Estimated by a model fitted to DFT

film of Re (0001) on CuAl2-type Ta2Si (101) by ML-predicted r²SCAN+rVV10 (remark: this method has passed no lab check, and failed one on pairs that react) → work of separation 4.94 J/m²